Surrogate-model predictions

{"formula": "Zr5Te4 (100)/MgAg (100) stack", "xc": "surrogate r2SCAN+rVV10", "work of separation [J/m²]": 0.92}
{"formula": "PtSn (10-10)/K2PdCl4 (100) stack", "xc": "surrogate r2SCAN+rVV10", "remark": "this method failed a lab check: work of separation", "work of separation [J/m²]": 0.36}